Machine-learning estimates, not calculations

ML-DFT (r2SCAN) predicts that vanadium migration by the interstitial mechanism in SiC (space group P63mc) (4H, charge -1) has a migration barrier of 2.86 eV.